Machine-learning estimates, not calculations

When the Ir(111)–TiAl-terminated antiperovskite-type Ti3AlC(001) interface is calculated with surrogate r²SCAN+rVV10 (remark: this method has passed no lab check, and failed one on pairs that react), the work of separation (WoS) is 4.76 J m⁻². When Rh(100) deposited on LaOF(100) is calculated with surrogate r²SCAN+rVV10 (remark: this method failed a lab check: work of separation), the work of interfacial separation is 1.15 J m⁻².